Estimated by a model fitted to DFT

* P63/mmc Ta3AlC2(0001) on P-31m Ta2N(11-2-1): ML-predicted r2SCAN+rVV10 interfacial work of separation 5.14 J/m^2
* C15 MgCu₂(111) on TaN(11-20) [P-6m2]: ML-predicted r2SCAN+rVV10 interfacial work of separation 3.04 J/m^2
* hexagonal Tm(10-10) on perovskite Ti₃AlN(100): ML-predicted r2SCAN+rVV10 interfacial work of separation 2.6 J/m^2
* fluorite-type DyH₂(111) on orthorhombic SrH₂(001): ML-predicted r2SCAN+rVV10 (remark: this method failed a lab check: work of separation) interfacial work of separation 1.08 J/m^2
* bct Pa(110) on tetragonal CoPt(100): ML-predicted r2SCAN+rVV10 interfacial work of separation 6.07 J/m^2
* Ga(010) on top of Si-ended A15-type V₃Si(111): ML-predicted r2SCAN+rVV10 (remark: this method has passed no lab check, and failed one on pairs that react) interfacial work of separation 2.77 J/m^2
* CsCl-type PrHg(110) on tetragonal Si₃Ge(110) [diamond structure (100)]: ML-predicted r2SCAN+rVV10 (remark: this method failed a lab check: work of separation) interfacial work of separation 2.18 J/m^2
* orthorhombic Pt₃Ge₂(001) on PuBr3-type DyCl₃(001): ML-predicted r2SCAN+rVV10 (remark: this method failed a lab check: work of separation) interfacial work of separation 0.38 J/m^2
* hexagonal NbN(10-11) on rhombohedral GeSb₂Te₄(0001): ML-predicted r2SCAN+rVV10 (remark: this method failed a lab check: work of separation) interfacial work of separation 1.8 J/m^2
* kesterite Cu₂ZnSnS₄(001) on orthorhombic CaTiO₃(010): ML-predicted r2SCAN+rVV10 interfacial work of separation 1.19 J/m^2
* orthorhombic MoP₂(010) on tetragonal PbTiO₃(100): ML-predicted r2SCAN+rVV10 (remark: this method failed a lab check: work of separation) interfacial work of separation 0.52 J/m^2
* fcc Cu(111) on orthorhombic Ag₂BaSnS₄(010): ML-predicted r2SCAN+rVV10 (remark: this method failed a lab check: work of separation) interfacial work of separation 1.32 J/m^2
* hexagonal BeO(0001)A on orthorhombic Sr₂Si(100): ML-predicted r2SCAN+rVV10 interfacial work of separation 1.29 J/m^2
* hexagonal NbB₂(11-20) on hexagonal GaN(10-10): ML-predicted r2SCAN+rVV10 (remark: this method failed a lab check: work of separation) interfacial work of separation 2.72 J/m^2
* Cmcm LaRh(001) on Fm-3m SrSe(100): ML-predicted r2SCAN+rVV10 (remark: this method failed a lab check: work of separation) interfacial work of separation 0.79 J/m^2
* tetragonal Bi₂O₂Se(112) on orthorhombic Sr₂Sn(101): ML-predicted r2SCAN+rVV10 interfacial work of separation 2.02 J/m^2
* Ag(001) on top of caesium chloride-type RuSi(110): ML-predicted r2SCAN+rVV10 (remark: this method has passed no lab check, and failed one on pairs that react) interfacial work of separation 2.33 J/m^2
* cubic Ir(100) on cubic ZrRu(110): ML-predicted r2SCAN+rVV10 interfacial work of separation 5.89 J/m^2
* monoclinic Co₂Al₉(101) on rhombohedral RbDyO₂(0001): ML-predicted r2SCAN+rVV10 (remark: this method failed a lab check: work of separation) interfacial work of separation 0.39 J/m^2
* cubic YSe(100) on cubic TiCoSb(110): ML-predicted r2SCAN+rVV10 (remark: this method failed a lab check: work of separation) interfacial work of separation 1.82 J/m^2
* tetragonal CuInS₂(110) on fluorite ThO₂(110): ML-predicted r2SCAN+rVV10 interfacial work of separation 1.25 J/m^2
* monoclinic ZrO₂(110) on zircon-type HfSiO₄(110): ML-predicted r2SCAN+rVV10 interfacial work of separation 1.31 J/m^2
* rutile RuO₂(110) on CsCl-type NdZn(110): ML-predicted r2SCAN+rVV10 interfacial work of separation 3.88 J/m^2
* Pt(001) on top of anti-CdI2-type Ta₂C(01−12): ML-predicted r2SCAN+rVV10 (remark: this method has passed no lab check, and failed one on pairs that react) interfacial work of separation 5.31 J/m^2
* Pt(001) on top of rock salt-type TiN(110): ML-predicted r2SCAN+rVV10 (remark: this method has passed no lab check, and failed one on pairs that react) interfacial work of separation 3.82 J/m^2
* Fm-3m CaS(100) on I4/mmm Ba2PbO4(001): ML-predicted r2SCAN+rVV10 interfacial work of separation 0.57 J/m^2
* monoclinic Ta₂Se₃(10-1) on trigonal La₂O₂Se(0001): ML-predicted r2SCAN+rVV10 (remark: this method failed a lab check: work of separation) interfacial work of separation 0.82 J/m^2
* Pm-3m Ba3SnO(100) on P63mc ZnO(11-20): ML-predicted r2SCAN+rVV10 (remark: this method failed a lab check: work of separation) interfacial work of separation 1.71 J/m^2
* cubic LaSe(100) on trigonal Ni₂In₃(01-11): ML-predicted r2SCAN+rVV10 interfacial work of separation 1.31 J/m^2
* tetragonal Ta₂Ni(110) on hexagonal SrAg₅(0001): ML-predicted r2SCAN+rVV10 interfacial work of separation 2.94 J/m^2
* orthorhombic RuP₂(001) on columbite CaNb₂O₆(100): ML-predicted r2SCAN+rVV10 interfacial work of separation 1.09 J/m^2
* cubic GaAs(100) on tetragonal InGaAs₂(001) [zincblende (100)]: ML-predicted r2SCAN+rVV10 interfacial work of separation 1.93 J/m^2